crystal; symmetry; method; high-frequency dielectric constant
Sc3TaO7; C2221; ML-HSE06 hybrid DFT; 4.2
MgGaAlTeSe3; P1; ML-r2SCAN and r2SCAN+rVV10; 5.9